Task: estimate the ML-r²SCAN result for Ba2Cu4Ge3In (P-4m2).
Answer: reflectance (dip in reflectance) 33.5 %

Q: What does ML-r²SCAN give for Mg2NiZn3Ga4 (P-4m2, no. 115)?
A: The reflectance (dip in reflectance) is 62.1 %.

Task: estimate the ML-r²SCAN result for Ti3MoPd2 (Cmmm, no. 65).
Answer: reflectance (dip in reflectance) 53.8 %

Q: What does ML-r²SCAN give for Y3Ni4Si4N3 (I4/mmm, no. 139)?
A: The reflectance (dip in reflectance) is 28.7 %.